Approximate values from a learned model (not simulated directly).

Within ML-HSE06, a neutral O vacancy in Mg3Bi14O24 (Cm) is found to have a total magnetic moment change ΔM upon vacancy formation of 0.003 μB.
Mg2HgBe2Te5 (I-4m2) was studied in ML-HSE06, where its predicted Eg^dir (with SOC) equals 1.91 eV.